Approximate values from a learned model for known or invented materials:

With ML-r²SCAN, we obtain for crystalline Pd in contact with amorphous HfO2, with 4.5 O/nm² at the interface (remark: a learned potential made the glass; this method failed a lab check) an EWF of 6.06 eV.
With ML-r²SCAN+rVV10, we obtain for bilayer Ge2Te5 (remark: this method failed a lab check) an energy per unit area required to separate the layers of 0.322 J/m2.
Calculations on glassy 55In2O3·17.1GeO2·17.1WO3·10.9SiO2 with ML-r²SCAN+rVV10 (remark: a learned potential made the glass) yield an elastic modulus (E) of 92 GPa.
With ML-r²SCAN, we obtain for the (013) surface of YAg2Ga5 [Immm] an energy of fluorine adsorption with the regularized-restored SCAN (r²SCAN) functional of -1.58 eV.
Calculations on ZrNiAgIr4PdRh4 [Pm] with ML-r²SCAN yield a formation energy per atom of -0.20 eV per atom.
With ML-r²SCAN, we obtain for the (101) surface of SrPt2Ga2 [I4/mmm] an electron work function of 2.79 eV.
With ML-r²SCAN, we obtain for Cs2LiPO4 [Cmc21] (at a temperature of 300 K) a lattice thermal conductivity κ_l in the absence of isotopic disorder of 1.04 W/(m·K).
Calculations on Ba4YSc2AlO10 [P1] with ML-r²SCAN yield a shear modulus G of 56 GPa.